These calculated values have been blurred a little, so none is exact

Formula & Case & Method & Remark & CBM-referenced depth of ε(-1/-3) [eV] \\
\hline
monoclinic HfO2 & complex of a barium atom occupying a hafnium site and a F_i interstitial & approximate HSE06 & Ba_Hf–F_i can rearrange into a lower defect & 2.85 \\